SrGaB₃Pt₁₉ (#1) by ML-r2SCAN => free-carrier plasma frequency 3.1 eV
amorphous Sb22Ge19Pb45S14 by an ML model of a learned potential => density ρ 5.6 g/cm^3
Ca3La4Y8In (P-4m2), (110) surface by ML-r2SCAN => work function 3.0 eV
Ir3Tc (P4/mmm), (101) surface by ML-r2SCAN => work function 5.1 eV
NbN (100)–GaTe monolayer interface by ML-r2SCAN+rVV10 with HSE06 band edges (remark: this method failed a lab check) => n-type Schottky barrier height 0.3 eV
amorphous Mg₀.₅₃Si₀.₄₇O₀.₇₅N₀.₄₈ by ML-HSE06 (remark: a learned potential made the glass) => estimated energy gap including band tails 4.0 eV
NiGePd₁₃ (#166) by ML-r2SCAN => estimated Eg 0.0 eV
LiNb(BO₃)₂ (#148) by ML-r2SCAN => electron effective mass 2.8 m_0
NiCuGe2 (P-3m1) by ML-r2SCAN => free-carrier plasma frequency 7.0 eV
cubic LaMg (100) deposited on cubic RuS₂ (100) by ML-r2SCAN+rVV10 with HSE06 band edges (remark: this method failed a lab check) => n-type Schottky barrier height 0.2 eV
Th₃Ta₂NbC₆ (#63) by ML-r2SCAN => intrinsic resistivity at 300 K 64 micro-ohm cm
VRhF₆ (#187) by ML-r2SCAN+rVV10 => hole mass 9 m_0
Mg₂VB₄ (#166), (011̄2)-oriented surface by ML-r2SCAN => surface formation energy 2.1 J/m²
YSiS₃ (#14) by ML-HSE06, on the structure from r2SCAN+rVV10 => HSE06 electronic dielectric constant 5.9
Yb₆Cu₂₂Zn (#160) by ML-r2SCAN => formation energy from the elements -0.2 eV per atom
B1 KF (100) on a hexagonal SrPd₅ (101̄0) substrate by ML-r2SCAN+rVV10 (remark: this method failed a lab check) => ideal work of separation (W_sep) 0.7 J/m²
Zn₃S₂IBr (#12) by ML-r2SCAN+rVV10 => electron effective mass 0.26 m_0
amorphous Zr₅₂B₂₁W₁₉Ni₈ by ML-r2SCAN (remark: a learned potential made the glass; the modulus is about 15% above a fully relaxed glass's) => modulus of elasticity in tension 116 GPa
Mo3Ge2 (C2/m) by ML-r2SCAN => estimated Eg 0.0 eV
La₃MgZn₂ (#123) by ML-r2SCAN => estimated Eg 0.0 eV
Si0.59375Ge0.40625/Ge on Ge0.9Sn0.1(001) by ML-HSE06+SOC (remark: this method failed a lab check) => valence band discontinuity ΔEv (positive if higher in the first layer) -0.3 eV
TiS₂ (#225), (211)-oriented surface by ML-r2SCAN => work function 5.9 eV
MgBe₈P₆ (#19) by ML-r2SCAN (remark: without LO-TO splitting) => ω_max(Γ) 627 cm-1
LaPdSn (#164), (011̄4)-oriented surface by ML-r2SCAN => work function 3.4 eV
Cs2HfCu2I6Br2 (Cm) by ML-r2SCAN+rVV10 => electron effective mass 1.5 m_0
Y (0001) deposited on TiO₂ (110) (brookite type) by ML-r2SCAN+rVV10 with HSE06 band edges => n-type Schottky barrier height 0.3 eV
CaSO₄ (#198) by ML-HSE06 => estimated Eg 7.9 eV
Y₄In₂Ga₃Bi₃O₁₈ (#11) by ML-r2SCAN and r2SCAN+rVV10 => optical permittivity ε_opt 4.7
BaCdP₂O₇ (#2) by ML-r2SCAN (remark: without LO-TO splitting) => ω_max(Γ) 1170 cm-1
Pb (111)–MoSi₂N₄ monolayer interface by ML-r2SCAN+rVV10 => unrelaxed work of separation W_sep 0.3 J/m²
Li₇Ag₈Ru₈O₃₀ (#8) by ML-r2SCAN => G 42 GPa
B₈HfSb₂ (#71) by ML-r2SCAN => estimated Eg 0.0 eV